{"compound": "GaSb3O6(100) slab", "space_group": "Cmc2_1, orthorhombic", "method": "an ML model of the study of adsorption in HSE06+D4 (starting from r²SCAN's structures)", "E_ads of OH (HSE06+D4) [eV]": 1.6}
{"compound": "HoTaO3", "space_group": "Ima2", "system": "(010) surface", "method": "ML-r2SCAN", "adsorption energy of CO calculated with the r²SCAN functional [eV]": -1.6}